Surrogate-model predictions

estimated r2SCAN+rVV10 gives Fm-3m Pd(100) on Pnnm CaCl2(100) (remark: this method failed a lab check: work of separation) a W_sep of 0.71 J/m².

estimated r2SCAN+rVV10 predicts that Cmcm ZrGe2(021) on C2/m Al2O3(100) (remark: this method failed a lab check: work of separation) has a W_sep of 0.34 J/m².

estimated r2SCAN+rVV10 gives the cubic HfW2 (111)/cubic CoSi2 (110) interface a W_sep of 4.78 J/m².

estimated r2SCAN+rVV10 gives the cubic Ag (110)/orthorhombic FeAl6 (001) interface a W_sep of 2.34 J/m².

estimated r2SCAN+rVV10 predicts that the cubic NiMnSb (111)/cubic Cu (110) interface has a W_sep of 3.33 J/m².

estimated r2SCAN+rVV10 predicts that the rhombohedral LiPb (11-20)/orthorhombic ZrTe5 (010) interface has a W_sep of 0.5 J/m².

estimated r2SCAN+rVV10 predicts that the tetragonal Pt2Si (100)/hexagonal Mg (10-11) interface has a W_sep of 2.83 J/m².

estimated r2SCAN+rVV10 gives Ga (010) on top of V-ended 211 MAX-type V2AlC (0001) (remark: this method has passed no lab check, and failed one on pairs that react) a W_sep of 3.62 J/m².

estimated r2SCAN+rVV10 predicts that the cubic LaS (100)/tetragonal Ta4N5 (100) interface has a W_sep of 1.87 J/m².

estimated r2SCAN+rVV10 gives P6/mmm TaB2(0001) on F-43m GaAs(111)B (remark: this method failed a lab check: work of separation) a W_sep of 3.45 J/m².

estimated r2SCAN+rVV10 gives the rhombohedral RbTbSe2 (0001)/cubic GeTe (111) interface a W_sep of 0.54 J/m².

estimated r2SCAN+rVV10 gives Ir (111) on top of rock salt-type NaF (110) (remark: this method failed a lab check: a work of adhesion's change between two substrates) a W_sep of 0.6 J/m².

estimated r2SCAN+rVV10 predicts that the cubic Ir (111)/cubic ScNi2 (110) interface has a W_sep of 4.97 J/m².

estimated r2SCAN+rVV10 gives P4/nmm LaCuOS(001) on P-3m1 SrMg2Sb2(0001) a W_sep of 1.3 J/m².

estimated r2SCAN+rVV10 predicts that the tetragonal WSi2 (110)/rhombohedral BiI3 (0001) interface (remark: this method failed a lab check: work of separation) has a W_sep of 1.1 J/m².

estimated r2SCAN+rVV10 predicts that the cubic ScPt3 (110)/tetragonal TiAl3 (001) interface has a W_sep of 5.06 J/m².

estimated r2SCAN+rVV10 predicts that the hexagonal NdGa2 (10-12)/tetragonal TiAlN2 (001) [rock salt (100)] interface has a W_sep of 1.88 J/m².

estimated r2SCAN+rVV10 predicts that Au(001) on B-ended VB2(0001) (aluminium diboride structure) (remark: this method has passed no lab check, and failed one on pairs that react) has a W_sep of 2.58 J/m².

estimated r2SCAN+rVV10 predicts that the hexagonal Ho (0001)/cubic ZrW2 (110) interface has a W_sep of 3.84 J/m².

estimated r2SCAN+rVV10 predicts that the hexagonal Hf3Al3C5 (0001)/orthorhombic SrIn2O4 (100) interface (remark: this method failed a lab check: work of separation) has a W_sep of 3.43 J/m².

estimated r2SCAN+rVV10 gives P-3m1 CaCd2P2(0001) on R-3c Al2O3(0001) a W_sep of 1.19 J/m².

estimated r2SCAN+rVV10 predicts that Cmcm ScGe(111) on P63mc GaN(11-20) (remark: this method failed a lab check: work of separation) has a W_sep of 2.16 J/m².

estimated r2SCAN+rVV10 predicts that Fm-3m Cu(111) on P42/mcm AgTaF6(001) (remark: this method failed a lab check: work of separation) has a W_sep of 0.87 J/m².

estimated r2SCAN+rVV10 gives the tetragonal NbAs (001)/tetragonal Ta4N5 (001) interface a W_sep of 3.53 J/m².

estimated r2SCAN+rVV10 gives Fm-3m Ag(100) on P42/mnm RuO2(110) a W_sep of 1.49 J/m².

estimated r2SCAN+rVV10 predicts that I4/mcm Ta2Ni(211) on Fm-3m NiSi2(111) has a W_sep of 4.14 J/m².

estimated r2SCAN+rVV10 predicts that Pm-3m KMgF3(100) on Fm-3m CaF2(110) has a W_sep of 0.84 J/m².

estimated r2SCAN+rVV10 gives the tetragonal Ba2ZnN2 (001)/tetragonal LaSF (001) interface a W_sep of 0.78 J/m².

estimated r2SCAN+rVV10 gives the cubic Na2S (110)/cubic SrN2O6 (110) interface a W_sep of 0.46 J/m².

estimated r2SCAN+rVV10 gives the orthorhombic ScSi (010)/hexagonal Ti3AlC2 (0001) interface a W_sep of 2.81 J/m².

estimated r2SCAN+rVV10 predicts that the cubic YbIn (111)/cubic HoMg (100) interface has a W_sep of 2.22 J/m².

estimated r2SCAN+rVV10 predicts that Fd-3m ZrW2(110) on Pnma SrRuO3(100) has a W_sep of 4.09 J/m².